Predictions of a model fitted to DFT for known or invented materials (not first-principles results):

1. monoclinic CrAl$_{2}$MnCa$_{3}$O$_{10}$ [No. 3]: ML-r²SCAN+U (remark: without LO-TO splitting) highest phonon wavenumber at q = 0 (without LO–TO splitting) 799 cm⁻¹
2. tetragonal AlInZnSe$_{4}$ [No. 82]: ML-r²SCAN+rVV10 (remark: without LO-TO splitting) highest phonon wavenumber at q = 0 (without LO–TO splitting) 365 cm⁻¹